Output of a DFT surrogate for possibly hypothetical materials

W3Te2Se4 (space group P-6m2, hexagonal), substitutional Nb on the W site (NbW); ML-r2SCAN+rVV10 with HSE06 band edges (remark: further charges may be stable); (-/0) defect level above the top of the valence band: 0.10 eV
Ca2Al2Hf2O9 (space group Pbcn, orthorhombic), substitutional N on the O site (NO); ML-hybrid DFT (HSE06) (remark: further charges may be stable); (-/0) defect level above the top of the valence band: 2.49 eV
MgZn2PdS5 (space group P2_1, monoclinic), substitutional C on the S site (CS); ML-hybrid DFT (HSE06) (remark: further charges may be stable); (-/0) defect level above the top of the valence band: 1.12 eV
BaIn2Te4 (space group P2_1/m, monoclinic), substitutional Pd on the In site (PdIn); ML-r2SCAN with HSE06 band edges (remark: further charges may be stable); (-/0) defect level above the top of the valence band: 0.39 eV
Cd2GeSnP4 (space group I-4, tetragonal), Ge monovacancy (VGe); ML-hybrid DFT (HSE06) (remark: further charges may be stable); (-/0) defect level above the top of the valence band: 1.58 eV
BaSn(PO4)2 (space group C2/m), Cu on Sn's site; ML-r2SCAN with HSE06 band edges (remark: further charges may be stable); (-/0) defect level above the top of the valence band: 2.14 eV
CsSm(CO3)2 (space group C2/c, monoclinic), substitutional Cl on the O site (ClO); ML-r2SCAN with HSE06 band edges (remark: further charges may be stable; 4f levels left out); (-/0) defect level above the top of the valence band: 3.66 eV
Cd3SiO5 (space group P4/nmm), Cl on O's site; ML-hybrid DFT (HSE06) (remark: further charges may be stable); (-/0) defect level above the top of the valence band: 2.99 eV
Ba4Nb2TeO12 (space group R3m, rhombohedral), substitutional Bi on the Te site (BiTe); ML-r2SCAN with HSE06 band edges (remark: further charges may be stable); (-/0) defect level above the top of the valence band: 0.92 eV
CuBSe2 (space group Pna2_1, orthorhombic), substitutional Be on the B site (BeB); ML-hybrid DFT (HSE06) (remark: further charges may be stable); (-/0) defect level above the top of the valence band: 0.03 eV
HfZr3O8 (space group P1, triclinic), substitutional N on the O site (NO); ML-hybrid DFT (HSE06) (remark: further charges may be stable); (-/0) defect level above the top of the valence band: 2.08 eV
Ca2CuZn2P3 (space group P63/mmc), O on P's site; ML-r2SCAN with HSE06 band edges (remark: further charges may be stable); (-/0) defect level above the top of the valence band: 0.30 eV
Sr3MgPtO6 (space group R-3c, rhombohedral), substitutional N on the O site (NO); ML-DD-RSH-CAM (remark: further charges may be stable); (-/0) defect level above the top of the valence band: 3.20 eV
BaSnF6 (space group R-3), Tb on Ba's site; ML-r2SCAN with HSE06 band edges (remark: further charges may be stable; 4f levels left out); (-/0) defect level above the top of the valence band: 6.26 eV
Al2SbAs (space group I-42d), Mg on Al's site; ML-r2SCAN+rVV10 with HSE06 band edges (remark: further charges may be stable); (-/0) defect level above the top of the valence band: 0.07 eV
BeSiAs2 (space group I-42d, tetragonal), substitutional Cr on the Be site (CrBe); ML-r2SCAN with HSE06 band edges (remark: further charges may be stable); (-/0) defect level above the top of the valence band: 1.25 eV